formula, space group, functional, remark, highest-frequency Γ mode without LO–TO splitting [cm-1]
Ca2GeSi3O10, P21, ML-r2SCAN, without LO-TO splitting, 1115
triclinic Cs3Nb5V6As2O34, P-1, ML-r2SCAN, without LO-TO splitting, 1070
cubic MgY2O4, Fd-3m, ML-PBE0, without LO-TO splitting, 585
cubic Mo3Zr2N, P4132, ML-r2SCAN, without LO-TO splitting, 532
La4N2Te2S, C2/m, ML-r2SCAN, without LO-TO splitting, 549
InSn2ON3, R-3m, ML-r2SCAN, without LO-TO splitting, 684
orthorhombic CuNiAuS4, Imma, ML-r²SCAN+U, without LO-TO splitting, 378
orthorhombic FeZr2F11, Ibam, ML-r²SCAN+U, without LO-TO splitting, 689
triclinic In4Ge4Si4AsP3, P-1, ML-r²SCAN+rVV10, without LO-TO splitting, 446
orthorhombic Sc2Sn3SO11, Cmme, ML-r2SCAN, without LO-TO splitting, 984
tetragonal Al2SiAs2Se2, P-42m, ML-r²SCAN+rVV10, without LO-TO splitting, 452
orthorhombic BaSrSF2, Amm2, ML-r2SCAN, without LO-TO splitting, 312
rhombohedral Sr3YRhO6, R-3c, ML-r2SCAN, without LO-TO splitting, 579
triclinic KSn(SO4)F, P-1, ML-r2SCAN, without LO-TO splitting, 1181
orthorhombic AgZnInSe3, C2221, ML-r2SCAN, without LO-TO splitting, 229
Ba2Al4Sb2Te7, P21/m, ML-r²SCAN+rVV10, without LO-TO splitting, 383